Surrogate-model predictions for known or invented materials

Within ML-HSE, cubic lead cerium scandium oxide Pb₂CeSc₃O₈ (space group Pn3̄m, cubic) is found to have a predicted bandgap of 2.13 eV.

monoclinic Ag₄Ca₃Cl₁₅IRb₆Te₂ (space group C2/c, monoclinic) was studied in ML-HSE, where its predicted bandgap equals 1.70 eV.